Q: What does ML-r2SCAN with HSE06 band edges give for a selenium vacancy in Mg3ZnSe4 [P-43m] (defect formation energy minimized over growth conditions) (remark: further charges may be stable)?
A: The formation energy (E_F = E_g/2) is 2.41 eV.

Task: estimate the ML-r2SCAN+rVV10 result for the (100) surface of Rh2Cd2B [Cmcm].
Answer: work function Φ 4.13 eV

Q: What does ML-DFT-r2SCAN give for Al and Hf on each other's sites in HfZnAl2 [P4/mmm] (charge: 0)?
A: The close anti-site pair energy is 2.52 eV.

Q: What does ML-r2SCAN+rVV10 give for Fm-3m Ca(110) on Pmn21 WTe2(001) (remark: this method failed a lab check)?
A: The ideal work of separation is 1.31 J/m².

Q: What does ML-DFT-r2SCAN give for a-SiO2/(Bi,Sc)O_x/a-HfO2 (Bi:Sc = 50:50 in the interlayer) (remark: a learned potential made the glass; this method failed a lab check; the HfO2 is largely crystalline)?
A: The V_th shift is -0.457 V.

Q: What does ML-DFT-PBEsol give for CaNiIn2 [Cmcm]?
A: The bulk modulus K is 65 GPa.

Q: What does ML-DFT-r2SCAN give for ScMgAu2Al2 [P-3m1]?
A: The plasma frequency ω_p is 5.51 eV.

Task: estimate the ML-r2SCAN with hybrid band edges result for 4H-SiC covered by a-Tb0.7Mg0.3O1.35 (remark: a learned potential made the glass; this method failed a lab check; 4f levels left out).
Answer: CBO (insulator relative to the semiconductor) -0.12 eV

Task: estimate the ML-DFT-HSE06 result for carbon substituting for nitrogen in Mg2CaBN3 [P4/mmm] (remark: further charges may be stable).
Answer: acceptor ionization energy (0/-) 0.11 eV

Task: estimate the ML-DFT-r2SCAN result for DyCr3GeB6Pd3 [P21/m].
Answer: shear elastic modulus 99 GPa

Task: estimate the ML-HSE06 + SOC result for the MgZnO (18.75% Mg)/Mg0.375Cd0.25Zn0.375O interface grown on GaN(10−10) (remark: this method failed a lab check).
Answer: electron barrier from the first layer into the second layer -0.34 eV

Q: What does ML-r2SCAN+rVV10 give for Mn2VSe4 [C2/m]?
A: The estimated electronic band gap is 0.00 eV.